Estimates for ideal, clean interfaces

{"compound": "Pt₃Ge(101) deposited on Si₂CN₄(100)", "method": "ML-predicted r²SCAN+rVV10", "remark": "this method failed a lab check: work of separation", "work of interfacial separation [J/m²]": 1.51}
{"compound": "Ag(100) deposited on PdS(001)", "method": "ML-predicted r²SCAN+rVV10", "remark": "this method failed a lab check: work of separation", "work of interfacial separation [J/m²]": 1.67}
{"compound": "Pnma CoB(001) on P63/mmc Co(10-10)", "method": "ML-predicted r²SCAN+rVV10", "work of interfacial separation [J/m²]": 4.03}
{"compound": "SrSn₂As₂(0001) deposited on SrTl(111)", "method": "ML-predicted r²SCAN+rVV10", "work of interfacial separation [J/m²]": 0.98}
{"compound": "LiZn(110) deposited on PtCoO₂(0001)", "method": "ML-predicted r²SCAN+rVV10", "work of interfacial separation [J/m²]": 4.74}
{"compound": "R-3 La4Ti3O12(0001) on P4/nmm BiOBr(001)", "method": "ML-predicted r²SCAN+rVV10", "work of interfacial separation [J/m²]": 0.36}
{"compound": "Ba₂ZnBi₂(010) deposited on SrWO₄(101)", "method": "ML-predicted r²SCAN+rVV10", "work of interfacial separation [J/m²]": 0.62}
{"compound": "Pm-3m ZrIr3(100) on P-6m2 NbN(10-10)", "method": "ML-predicted r²SCAN+rVV10", "work of interfacial separation [J/m²]": 3.26}
{"compound": "CuNbO₃(110) deposited on InSb(110)", "method": "ML-predicted r²SCAN+rVV10", "work of interfacial separation [J/m²]": 0.65}
{"compound": "SrF₂(110) deposited on polar orthorhombic ZrO₂(110)", "method": "ML-predicted r²SCAN+rVV10", "work of interfacial separation [J/m²]": 1.33}
{"compound": "Sb(0001) deposited on TiW(100) [bcc (100)]", "method": "ML-predicted r²SCAN+rVV10", "work of interfacial separation [J/m²]": 2.39}
{"compound": "Ti₈C₅(011̄5) deposited on 4H SiC(101̄0)", "method": "ML-predicted r²SCAN+rVV10", "remark": "this method failed a lab check: work of separation", "work of interfacial separation [J/m²]": 4.57}